According to ML-r²SCAN+U, Sr3HfBiO7 (No. 12) has an estimated bandgap energy of 0.0 eV.
At the ML-r²SCAN level, BaMnFeCP (No. 12) shows an estimated bandgap energy of 0.0 eV.